Note: every value here is a machine-learned estimate of the named method's result; none was calculated or measured. Some random noise has been added.

Entry for a H(As)-Cl(i) pair in cubic AsB (F-43m): ML-estimated HSE06 binding energy (positive means attraction) for neutral pair from neutral constituents = about 5.2 eV.
Property: E_bind (positive = bound) for neutral pair from neutral constituents; system: the Cr_Zr–Fᵢ pair in monoclinic zirconium(IV) oxide; ML-estimated HSE06 value: 1.6 eV.
The table lists the ML-estimated r²SCAN+rVV10 relaxed work of separation (impurity left on the energetically preferred surface) for C49-type HfSi<sub>2</sub>(111) covered first with 1/2 ML of Zr and then with Nb(110) (remark: this method has passed no lab check, and failed one on pairs that react) as 3.7 J/m^2.
In this work, the E_b (> 0 is attractive) for neutral pair from neutral constituents for a chlorine–antimony defect pair (Cl_{O}–Sb_{O}) in quartz-type germanium oxide at the ML-estimated HSE06 level is about 2.1 eV.
For Nb_i–Nb_Ge in zinc blende Si0.5Ge0.5 (long-range-ordered alloy), the pairing energy (neutral pair from neutral constituents, > 0 is attractive) expected from ML-estimated HSE06 is about 1.7 eV.
When interstitial Ta at an interface site in the Tb<sub>2</sub>O<sub>3</sub>/Si(001) stack (remark: an idealized interface; a learned potential made the glass) is treated with ML-estimated r2SCAN, the segregation energy (minimum dopant energy over interface sites minus its energy within the semiconductor) is about -5.6 eV.
For the Sc<sub>2</sub>Pt/Si(001) interface with a single Ga atom replacing Si (remark: an idealized interface), ML-estimated r2SCAN gives the best-site segregation energy (interface minus semiconductor interior) as -1.0 eV.
As for Au(001) on rutile-type IrO<sub>2</sub>(101) with 10.2 O atoms per square nanometre between them (remark: not checked against measurements), the separation energy per unit area (after relaxation, impurity kept on the side that minimizes the energy) with ML-estimated r2SCAN comes out at about 0.8 J/m^2.
For a single Li interstitial at the boundary between Si(001) and a film of La<sub>2</sub>O<sub>3</sub> (remark: an idealized interface; a learned potential made the glass), the minimum segregation energy (interface minus semiconductor interior, at the most favourable site) expected from ML-estimated r2SCAN is -1.82 eV.
For the pairwise binding energy of the centre in monolayer MoTe<sub>2</sub> resulting from the capture of an added Hf atom on top of the layer by the Te monovacancy (remark: all defects neutral), ML-estimated HSE06 yields 1.63 eV.
When substitutional Ga on the Si site at the interface of Si(001) with an overlayer of Eu (remark: an idealized interface) is treated with ML-estimated r2SCAN, the segregation energy (final minus initial energy as the dopant leaves the semiconductor interior for the best interface site) is about -1.1 eV.
The ML-estimated HSE06 prediction for the full dissociation energy (cost of separating the cluster into a vacancy and individual dopants, all neutral) of the Bi2Te2V cluster in α-Ge is 7.8 eV.
For reference, the ML-estimated HSE06 binding energy (positive if they attract) (between neutral defects) for the complex formed by an O interstitial and a S interstitial in diamond cubic silicon is about 0.6 eV.
Method: ML-estimated r²SCAN+rVV10; property: relaxed adhesion energy (work per area to split the interface, minimized over which surface keeps the impurity); structure: an overlayer of Ag(111) on Mo-terminated A15-type Mo<sub>3</sub>Si(001) with Zr at 0.20 monolayer coverage at the buried interface (remark: this method has passed no lab check, and failed one on pairs that react); value: 2.6 J/m^2.
For the relaxed film-substrate work of separation of K(110) on rock salt-type MgO(110) with Cl at 11.6 atoms per nm² where the two meet (remark: this method failed a lab check: a work of adhesion's change between two substrates), ML-estimated r²SCAN+rVV10 yields 0.35 J/m^2.
The predicted bulk-to-interface segregation energy for one Cr atom in an interstitial position placed at the Pd-on-Ge(001) interface (remark: an idealized interface), using ML-estimated r2SCAN, is -2.78 eV.
If you need the relaxed separation work (lower of the values for leaving the impurity on the film or on the substrate) for a film of Ag(001) on scheelite-type HfGeO<sub>4</sub>(001) with 4.3e14 F atoms per square centimetre at the interface (remark: this method failed a lab check: a work of adhesion's change between two substrates), ML-estimated r²SCAN+rVV10 gives about 1.0 J/m^2.
